Estimated by a model fitted to DFT

Calculations on the C_Ga-F_i pair in hexagonal GaN with surrogate HSE06 (remark: shallow levels aren't counted) yield a CBM-referenced depth of ε(+1/0) of 2.27 eV.

Calculations on Mg on Zr's site next to Ta on Zr's site in ZrSiO4 (space group I41/amd) with ML-estimated HSE06 (remark: shallow levels aren't counted) yield a +1/-1 level, VBM-referenced of 0.74 eV.

With surrogate HSE06, we obtain for diffusing Co interstitials [+3] in zinc-blende GaAs an activation energy for migration of 1.03 eV.

With surrogate HSE06, we obtain for Sb at a site normally held by C and S substituting for C on neighbouring sites in diamond a binding energy for E_F pinned at the valence band's top of -3.34 eV.

Calculations on In(i) carrying total charge +3 in HfO2 (monoclinic) with surrogate r2SCAN yield a migration barrier of 2.35 eV.

With estimated HSE06, we obtain for an interstitial Cu atom adjacent to the Cu_i defect in α-quartz SiO2 a pair binding energy for a Fermi level at mid-gap of -0.91 eV.

Calculations on interstitial La atoms [+3] in fluorite CaF2 with ML-HSE06 yield a migration barrier of 3.03 eV.

Calculations on P in place of one O atom paired with Sr in place of one Zr atom in monoclinic ZrO2 (space group P21/c) with ML-estimated HSE06 (remark: shallow levels aren't counted) yield a charge transition level (0/-1) below the conduction band minimum of 2.25 eV.